Values estimated by a neural network for materials that may not exist (not simulated directly).

* tetragonal barium tellurate (BaTeO4) in I4_1/a, no. 88, Sb_Te center: ML-DD-RSH-CAM (remark: further charges may be stable) E(+/0) - E_VBM 2.72 eV
* cubic Ga7AlSb8 in F-43m, no. 216, Si_Al center: ML-HSE06 (remark: further charges may be stable) E(+/0) - E_VBM 0.96 eV
* tetragonal Ba4CaO5 in I4/m, no. 87, F_O center: ML-r2SCAN with HSE06 band edges (remark: further charges may be stable) E(+/0) - E_VBM 3.47 eV
* monoclinic Sr15Ca5Mg3ZnTe24 in C2/m, no. 12, Mg_i center: ML-HSE06 (remark: further charges may be stable) E(+/0) - E_VBM 2.02 eV
* monoclinic SrSn2O3 in C2/c, no. 15, V_O center: ML-HSE06 (remark: further charges may be stable) E(+/0) - E_VBM 0.54 eV
* tetragonal zinc germanium arsenide (ZnGeAs2) in I-42d, no. 122, Mo_As center: ML-HSE06 (remark: further charges may be stable) E(+/0) - E_VBM 0.15 eV
* HgIn4P4S in R3m, La on Hg's site: ML-r2SCAN+rVV10 with HSE06 band edges (remark: further charges may be stable) E(+/0) - E_VBM 1.16 eV
* Nd2Pd2O5 in P42/m, interstitial H: ML-DD-RSH-CAM (remark: further charges may be stable; 4f levels left out) E(+/0) - E_VBM 2.59 eV
* zinc-blende aluminum nitride, N_i center: ML-r2SCAN with HSE06 band edges (remark: further charges may be stable) E(+/0) - E_VBM 2.45 eV
* cubic In3GaP4 in P-43m, no. 215, V_Ga center: ML-HSE06 (remark: further charges may be stable) E(+/0) - E_VBM 1.17 eV
* Be2SnSiAs4 in I-4, Al on Be's site: ML-HSE06 (remark: further charges may be stable) E(+/0) - E_VBM 1.31 eV
* monoclinic In3AlN4 in Cm, no. 8, Br_N center: ML-HSE06 (remark: further charges may be stable) E(+/0) - E_VBM 1.40 eV
* tetragonal AgCuCdGeSe4 in I-4, no. 82, F_Se center: ML-DD-RSH-CAM (remark: further charges may be stable) E(+/0) - E_VBM 1.13 eV
* triclinic C16H16O5S in P-1, no. 2, Cl_O center: ML-r2SCAN+rVV10 with HSE06 band edges (remark: further charges may be stable) E(+/0) - E_VBM 1.08 eV
* monoclinic Cu2TiF8 in C2/m, no. 12, Ti_i center: ML-DD-RSH-CAM (remark: further charges may be stable) E(+/0) - E_VBM 6.43 eV
* rhombohedral silver orthoborate (Ag3BO3) in R-3c, no. 167, N_O center: ML-HSE06 (remark: further charges may be stable) E(+/0) - E_VBM 0.08 eV
* Cu2ZnSnS4 in I-42m, Ca on Cu's site: ML-HSE06 (remark: further charges may be stable) E(+/0) - E_VBM 1.12 eV
* orthorhombic Cs2Te3 in Cmc2_1, no. 36, Br_Te center: ML-r2SCAN+rVV10 with HSE06 band edges (remark: further charges may be stable) E(+/0) - E_VBM 0.63 eV
* monoclinic C10H18N2O8Co in P2_1/c, no. 14, V_H center: ML-r2SCAN+rVV10 with HSE06 band edges (remark: further charges may be stable) E(+/0) - E_VBM 0.62 eV
* cubic Th7ZrN8H8 in F-43m, no. 216, C_N center: ML-HSE06 (remark: further charges may be stable) E(+/0) - E_VBM 0.79 eV
* Ag2InAsS4 in P1, Cr on In's site: ML-HSE06 (remark: further charges may be stable) E(+/0) - E_VBM 0.05 eV
* monoclinic CaMgGe2O6 in C2/c, no. 15, Sb_Ge center: ML-r2SCAN with HSE06 band edges (remark: further charges may be stable) E(+/0) - E_VBM 3.50 eV
* AgGaO2 in R-3m, Nd on Ag's site: ML-HSE06 (remark: further charges may be stable; 4f levels left out) E(+/0) - E_VBM 2.01 eV
* monoclinic BaRa2Hf2TiN6 in P2_1, no. 4, V_N center: ML-DD-RSH-CAM (remark: further charges may be stable) E(+/0) - E_VBM 2.68 eV
* trigonal Ca3Cu2Zn2As4 in P-3m1, no. 164, Al_Zn center: ML-HSE06 (remark: further charges may be stable) E(+/0) - E_VBM 0.65 eV
* cubic Cd3HgS4 in P-43m, no. 215, S_Hg center: ML-r2SCAN+rVV10 with HSE06 band edges (remark: further charges may be stable) E(+/0) - E_VBM 0.70 eV
* rhombohedral BiPSe3 in R3m, no. 160, V_Se center: ML-DD-RSH-CAM (remark: further charges may be stable) E(+/0) - E_VBM 0.67 eV
* cubic ZrCoBi in F-43m, no. 216, Te_Bi center: ML-r2SCAN with HSE06 band edges (remark: further charges may be stable) E(+/0) - E_VBM 1.30 eV
* L-Mg2NF, C_N center: ML-DD-RSH-CAM (remark: further charges may be stable) E(+/0) - E_VBM 1.57 eV
* monoclinic GaIn2As3 in Cc, no. 9, As_In center: ML-r2SCAN with HSE06 band edges (remark: further charges may be stable) E(+/0) - E_VBM 0.62 eV
* orthorhombic V3N5 in Cmcm, no. 63, N_i center: ML-DD-RSH-CAM (remark: further charges may be stable) E(+/0) - E_VBM 1.21 eV
* SrSc2O4 in Pnma, Fe on Sc's site: ML-r2SCAN with HSE06 band edges (remark: further charges may be stable) E(+/0) - E_VBM 1.22 eV